La (lanthanum) (No. 194), dilute Sn dopant; ML-r²SCAN; enthalpy of solution from the pure element: -1.78 eV
Nb (niobium) (No. 194), dilute Au dopant; ML-r2SCAN+rVV10; enthalpy of solution from the pure element: -0.55 eV
Mn (manganese) (No. 213), dilute Mg dopant; ML-r²SCAN; enthalpy of solution from the pure element: 0.41 eV
face-centered cubic silver, dilute V dopant; ML-r²SCAN; enthalpy of solution from the pure element: 1.01 eV